Estimates, from a fitted model

ML-estimated melting point T_m [kelvin]:
Ho26Ru8Sb9 is 1600
Tb₃YbSnO₈ is 2400
La₆I₂N₃Cl₁₅ is 920
AlAu₂ is 1100
Rb2B8S13 is 820
BaTaSn₃Au₂ is 1200
VGa₂ is 1300
CuH₂ is 600